Surrogate-model predictions

[ML-estimated r2SCAN+rVV10] hexagonal Zr(0001) on top of tetragonal WB(001): work of separation = 4.9 J m⁻²
[ML-estimated r2SCAN+rVV10] hexagonal NbSe₂(0001) on top of hexagonal PdTe(0001): work of separation = 1 J m⁻²
[ML-estimated r2SCAN+rVV10] α-Ti₃AlC₂(0001) on top of β′-NbRu(110): work of separation = 5 J m⁻²
[ML-estimated r2SCAN+rVV10] rhombohedral HgIn(112̄0) on top of orthorhombic Ir₃Si₄(100): work of separation = 2 J m⁻²
[ML-estimated r2SCAN+rVV10] body-centered tetragonal In(001) on top of hexagonal Co(101̄0): work of separation = 2.3 J m⁻²
[ML-estimated r2SCAN+rVV10] orthorhombic CoB(210) on top of cubic CsPbCl₃(110) (remark: this method failed a lab check: work of separation): work of separation = 0.6 J m⁻²
[ML-estimated r2SCAN+rVV10] cubic ScAl₃(100) on top of cubic HfRu(100): work of separation = 4.8 J m⁻²
[ML-estimated r2SCAN+rVV10] tetragonal SnO(001) on top of triclinic CaGe₂O₅(100): work of separation = 0.4 J m⁻²
[ML-estimated r2SCAN+rVV10] P63/mmc Cd(10-10) on Pm-3m CsPbBr3(110) (remark: this method failed a lab check: work of separation): work of separation = 0.3 J m⁻²
[ML-estimated r2SCAN+rVV10] P42/mnm RuO2(100) on Fm-3m TbTe(100): work of separation = 3.1 J m⁻²
[ML-estimated r2SCAN+rVV10] cubic NbN(100) on top of marcasite-type CuSe₂(101): work of separation = 1.7 J m⁻²
[ML-estimated r2SCAN+rVV10] cubic Sr₃SnO(100) on top of hexagonal Ta₂AlC(0001): work of separation = 2.2 J m⁻²